# Learned estimates of DFT results (not first-principles results)

With ML-r2SCAN, we obtain for tetragonal Cu2MgSn in I-42m, tetragonal an energy width ΔE of the hyperbolic window of 0.00 eV.
With ML-HSE06, we obtain for monoclinic RaPtF6 in Cm, monoclinic an electronic polarizability α_e of 10 Å³ per formula unit.